LiOCl(110) (space group P-1), from the bulk band edges | ML-HSE06 | ionization potential: 7.87 eV
Sb<sub>8</sub>Te<sub>5</sub>Se<sub>15</sub>(111) (space group Fdd2), from the bulk band edges | ML-HSE06 | ionization potential: 5.34 eV